Estimates, from a fitted model

Each compound, then its ML-estimated Debye temperature Θ_D [K]
hexagonal strontium gallium aluminum germanide (SrGa₀.₁₈Al₀.₈₂Ge) (P-6m2, No. 187) | 269
niobium strontium antimonide (NbSrSb) | 213
Ce₀.₆₁Ho₀.₃₉ intermetallic | 138
YbB4W | 577
MnH3Cl2O8 | 281
HfCd5 | 213
BrNb2Mo | 280
TmRh₂Al₃ intermetallic | 378